Surrogate-model predictions

o-hafnium oxide in Pca2_1, W–Ta complex (WHf–TaHf) by ML-estimated HSE06 hybrid DFT -> complex binding energy for n-type limit, E_F = E_c (positive = bound) -2 eV